Estimates, from a fitted model

Table. ML-estimated mean atomic volume [Å³/atom].
VSi<sub>5</sub>H<sub>5</sub>O<sub>6</sub>N<sub>3</sub> | 11.79
Sm₆FeBi₂ | 29.0
LiBaAs | 26.9
Os<sub>0.8</sub>Ru<sub>0.2</sub>Al | 13.49
Fe<sub>2</sub>CuScO<sub>6</sub> | 10.61
Eu14MnBi11 | 34.9
MoIn<sub>2</sub>ScO<sub>6</sub> | 12.19
K2BaVB5O12 | 13.39
Zn<sub>2</sub>TlSe<sub>2</sub> | 24.3
La6P17Hg6 | 22.6
Sr2PdSeO6 | 13.16
Al<sub>3</sub>LiCa<sub>4</sub>N<sub>6</sub> | 12.80
WRh<sub>9</sub>Re<sub>3</sub> | 13.95
Cd<sub>6</sub>Ca<sub>6</sub>Y<sub>2</sub>S<sub>3</sub>F<sub>24</sub> | 14.91
InH3C2S5 | 18.45
Nd<sub>0.8</sub>Tm<sub>0.2</sub>TiGe | 21.5
Ir<sub>5</sub>LaNd<sub>2</sub>B<sub>2</sub> | 16.64
GdGa<sub>3</sub> | 19.51
PrNb<sub>0.15</sub>Ta<sub>2.85</sub>O<sub>9</sub> | 12.64
TiNaCsF<sub>6</sub> | 16.65
CoAlTl<sub>2</sub>F<sub>7</sub> (space group Pnma) | 15.01
S<sub>2</sub>CuH<sub>4</sub>O<sub>9</sub> | 10.09
PtH<sub>6</sub>Te<sub>4</sub>I<sub>3</sub>Cl (space group P2<sub>1</sub>/c) | 23.9
TmCsSCl<sub>2</sub>O<sub>3</sub> | 23.8